Estimates for ideal, clean interfaces

| Crystal | Method | Remark | Result |
|---|---|---|---|
| ZrRh3(100)/LaOCl(001) | ML-estimated r2SCAN+rVV10 | this method failed a lab check: work of separation | work of interfacial separation 1 J/m2 |
| Pb(111)/CaMg2Sb2(0001) | ML-estimated r2SCAN+rVV10 | this method failed a lab check: work of separation | work of interfacial separation 0.7 J/m2 |
| Ag2MoO4(110)/Na2PtO2(010) | ML-estimated r2SCAN+rVV10 | - | work of interfacial separation 1.7 J/m2 |
| TiAl(101) on Li2O(110) (antifluorite structure) | ML-estimated r2SCAN+rVV10 | this method failed a lab check: a work of adhesion's change between two substrates | work of separation (WoS) 1.4 J/m2 |